# Properties predicted by machine learning for materials that may not exist

When TiAlFe2Ru5Pt [P2/m] is calculated with ML-r2SCAN, the width of hyperbolic range is 0.000 eV.
We ran ML-r2SCAN on Ba2Sc2N5 [C2/m] and found that its width of hyperbolic range is 0.569 eV.